Estimates for ideal, clean interfaces

ML-predicted r2SCAN+rVV10 gives cubic ScAl3 (110) deposited on orthorhombic Co2Si (001) a work of separation of 3.41 J/m².
ML-predicted r2SCAN+rVV10 predicts that cubic Mo (110) deposited on orthorhombic Ti6Ge5 (110) has a work of separation of 4.31 J/m².
ML-predicted r2SCAN+rVV10 gives Immm V3B4(110) on Ccce AuSn4(010) a work of separation of 1.95 J/m².
ML-predicted r2SCAN+rVV10 predicts that hexagonal MoTe2 (0001) deposited on SnSe (111) (Cmcm) has a work of separation of 0.33 J/m².
ML-predicted r2SCAN+rVV10 gives the Sb (0001)/Zr-terminated 211 MAX-type Zr2SnC (0001) interface (remark: this method has passed no lab check, and failed one on pairs that react) a work of separation of 2.79 J/m².
ML-predicted r2SCAN+rVV10 predicts that cubic TiW (100) [bcc (100)] deposited on cubic ZnAl2S4 (100) (remark: this method failed a lab check: work of separation) has a work of separation of 2.84 J/m².
ML-predicted r2SCAN+rVV10 gives Pm-3m ScAl3(100) on P63/mmc Zn(0001) a work of separation of 1.71 J/m².
ML-predicted r2SCAN+rVV10 gives Cmcm TaB(111) on P63/mmc AgCoO2(0001) (remark: this method failed a lab check: work of separation) a work of separation of 2.56 J/m².
ML-predicted r2SCAN+rVV10 gives monoclinic Ir4Si5 (001) deposited on orthorhombic Hf3AlN (001) a work of separation of 3.48 J/m².
ML-predicted r2SCAN+rVV10 predicts that the Zr (0001)/rock salt-type KCl (110) interface (remark: this method failed a lab check: a work of adhesion's change between two substrates) has a work of separation of 0.86 J/m².
ML-predicted r2SCAN+rVV10 gives Im-3m Na(100) on P3121 BaZnO2(10-12) (remark: this method failed a lab check: work of separation) a work of separation of 0.95 J/m².
ML-predicted r2SCAN+rVV10 predicts that cubic Pd (111) deposited on hexagonal MnTe (10-12) (remark: this method failed a lab check: work of separation) has a work of separation of 2.19 J/m².
ML-predicted r2SCAN+rVV10 predicts that cubic Na (110) deposited on orthorhombic InS (101) (remark: this method failed a lab check: work of separation) has a work of separation of 0.96 J/m².
ML-predicted r2SCAN+rVV10 predicts that rhombohedral RbHoO2 (0001) deposited on hexagonal InN (0001)B has a work of separation of 0.99 J/m².
ML-predicted r2SCAN+rVV10 gives P4132 Nb3Al2C(100) on Fm-3m MgS(100) (remark: this method failed a lab check: work of separation) a work of separation of 1.27 J/m².
ML-predicted r2SCAN+rVV10 gives Pm-3m BaSnO3(100) on P3121 BaZnO2(01-12) a work of separation of 2 J/m².
ML-predicted r2SCAN+rVV10 gives tetragonal Ti2N (210) deposited on hexagonal Tm (0001) a work of separation of 3.22 J/m².
ML-predicted r2SCAN+rVV10 predicts that orthorhombic V2C (110) deposited on cubic ThN (110) has a work of separation of 3.55 J/m².
ML-predicted r2SCAN+rVV10 predicts that monoclinic Pd7Se2 (100) deposited on cubic LaZn (111) has a work of separation of 3.8 J/m².
ML-predicted r2SCAN+rVV10 predicts that cubic ZrRu (100) deposited on hexagonal TaS2 (0001) has a work of separation of 3.43 J/m².
ML-predicted r2SCAN+rVV10 gives hexagonal Nb2GaC (10-10) deposited on tetragonal LuVO4 (100) (remark: this method failed a lab check: work of separation) a work of separation of 0.85 J/m².
ML-predicted r2SCAN+rVV10 gives hexagonal TaSi2 (10-11) deposited on cubic YAg (100) a work of separation of 3.29 J/m².
ML-predicted r2SCAN+rVV10 gives orthorhombic CrB (021) deposited on orthorhombic OsP2 (010) (remark: this method failed a lab check: work of separation) a work of separation of 4.59 J/m².
ML-predicted r2SCAN+rVV10 predicts that tetragonal Mo5Ge3 (100) deposited on cubic CdO (100) (remark: this method failed a lab check: work of separation) has a work of separation of 2.05 J/m².
ML-predicted r2SCAN+rVV10 gives hexagonal Na3Sb (0001) deposited on cubic InSb (111)A a work of separation of 0.72 J/m².
ML-predicted r2SCAN+rVV10 gives Fm-3m Ca(111) on C2/m TiO(20-1) a work of separation of 1.52 J/m².
ML-predicted r2SCAN+rVV10 gives the TiAl (101)/GeO2 (100) (rutile type) interface (remark: this method failed a lab check: a work of adhesion's change between two substrates) a work of separation of 3.54 J/m².
ML-predicted r2SCAN+rVV10 gives orthorhombic ZrSi2 (010) deposited on rhombohedral Ni3S2 (10-11) a work of separation of 2.78 J/m².
ML-predicted r2SCAN+rVV10 gives hexagonal WC (11-20) deposited on tetragonal CuAl2 (101) a work of separation of 3.63 J/m².
ML-predicted r2SCAN+rVV10 gives cubic SrSe (100) deposited on tetragonal K2UO4 (001) a work of separation of 0.71 J/m².
ML-predicted r2SCAN+rVV10 gives cubic RuAl (100) deposited on tetragonal BaS3 (100) (remark: this method failed a lab check: work of separation) a work of separation of 3.51 J/m².
ML-predicted r2SCAN+rVV10 gives Cmcm CaTi2O4(010) on Pmmn Ag3Sn(100) a work of separation of 1.61 J/m².